Estimates for ideal, clean interfaces

Within ML-predicted r2SCAN+rVV10, Si(111) with an InBi(001) overlayer (remark: this method failed a lab check: work of separation) is found to have a work of separation of 1.2 J/m^2.
Within ML-predicted r2SCAN+rVV10, Pm-3m Pd3Sn(110) on F-43m ZnS(110) (remark: this method failed a lab check: work of separation) is found to have a work of separation of 1.5 J/m^2.
Within ML-predicted r2SCAN+rVV10, Fe2B(001) with a Ti2AlC(0001) overlayer is found to have a work of separation of 5.1 J/m^2.
Within ML-predicted r2SCAN+rVV10, MgB4(100) with a SnTe(111) overlayer is found to have a work of separation of 0.7 J/m^2.